Surrogate-model predictions

Crystal, Space group, Case, Method, Result
monoclinic HfO2, -, Ca_Hf-Ca_Hf complex, ML-predicted HSE06, neutral binding energy 0.58 eV
4H-SiC, P63mc, F_C-Mn_Si complex, ML-predicted HSE06, fixed-charge binding energy for F_C(0) + Mn_Si(-1) → F_C–Mn_Si(-1) 1.83 eV
θ-Al2O3, C2/m, one Cl atom in an interstitial position adjacent to substitutional Nb on the Al site, estimated HSE06, binding energy (positive if they attract) (Fermi level at mid-gap) 1.31 eV